Estimated by a model fitted to DFT

Within surrogate r²SCAN+rVV10, P63/mmc beryllium(0001)/Pmmn ruthenium diboride (110) is found to have a work of separation of 3.63 J/m².

Within surrogate r²SCAN+rVV10, P63/mcm Hf5Ge3(10-11)/Fm-3m aluminum(110) is found to have a work of separation of 2.83 J/m².